Surrogate-model predictions

Crystal & Symmetry & Case & Method & Migration barrier [eV] \\
\hline
hexagonal La$_2$O$_3$ & - & Cl diffusing interstitially, triply positive & ML-r2SCAN & 1.7 \\
ZnSe & - & vacancy-assisted diffusion of substitutional W on Zn sites, doubly negative & ML-estimated HSE06 & 1.85 \\
4H-SiC & - & In diffusing interstitially, singly positive & ML-HSE06 & 2.42 \\
ZnO & - & Mn diffusing interstitially, triply positive & ML-predicted r2SCAN & 0.89 \\
ZnTe & F-43m & O migration by the vacancy mechanism, zinc-blende, on Te's site, paired with a vacancy of Te, charge -2 & ML-r2SCAN & 2.15 \\
Ge & Fd-3m & Hf migration by the interstitial mechanism, diamond-cubic, charge +4 & ML-estimated HSE06 & 1.5 \\
MgO & - & Pt diffusing interstitially, doubly positive & ML-r2SCAN & 1.19 \\
rutile SnO$_2$ & - & Mn diffusing interstitially, net charge 0 & surrogate r2SCAN & 0.31 \\